Rough figures, taken from calculations and perturbed at random

According to approximate r2SCAN, Ca_i diffusion in β-Ga2O3 (q = +2) has a migration barrier E_m in the [0 1 0] direction of 0.83 eV.
According to approximate HSE06, Zn_i diffusion in α-quartz GeO2 (q = +2) has a migration barrier E_m in the [0 0 1] direction of 0.01 eV.
According to approximate HSE06, Sc migration by the vacancy mechanism in BN in F-43m (zinc-blende, on B's site, paired with a vacancy of B, charge -3) has a 3D migration barrier of 4.58 eV.
According to approximate r2SCAN, Co migration by the vacancy mechanism in TiN in Fm-3m (rock-salt, on Ti's site, paired with a vacancy of Ti) (remark: The lowest form has the vacancy as far from the guest as the definition allows, so they may repel, and be kept together only by the definition) has a 3D migration barrier of 3.31 eV.